Estimates from a network trained on simulations for materials that may not exist (not simulated directly)

Ag2In2Se3Te [Aea2], missing Ag atom (V_Ag), in the growth that favours it most by ML-r2SCAN with HSE06 band edges (remark: further charges may be stable) => formation energy with Fermi level in mid gap 0.28 eV